Surrogate-model predictions

Crystal	Method	Work of separation [J/m²]
Pm-3m SrMg(110) on Im-3m Ta(100)	ML-predicted r2SCAN+rVV10	2
Pm-3m YPt3(110) on Cmcm ScGe2(021)	ML-predicted r2SCAN+rVV10	3.83
cubic Si(111)/monoclinic Ga2O3(100) stack	ML-predicted r2SCAN+rVV10	1.06
cubic LaNi2(100)/hexagonal Os(10-11) stack	ML-predicted r2SCAN+rVV10	4.3